Estimates, from a fitted model

Columns: ML-estimated bulk modulus [gigapascals]; ML-estimated highest phonon frequency [cm⁻¹]
Nd1.89Y0.11Ir2O7: 188 653
TiNb2: 145 245
PbInS: 34.1 270
Cr2Ga2C: 135 602
BaS0.98P0.02O4 (Pnma, orthorhombic): 58 1207
DyAsIr: 144 233
Li0.1Co0.9O: 173 535
InAu: 80 152
CsGeClO6: 29.7 1063
In2CuSe4 (Fd-3m): 56 218
SrMnH9: 32.3 2110
BiH3: 13.4 2408
Ge0.7155Si1.098Pb0.2385Mo0.948: 170 417
AgFeSi2O6 (C2/c, monoclinic): 120 1071
Nb0.41Mo0.59: 226 273
Fe0.8Mn0.2: 140 295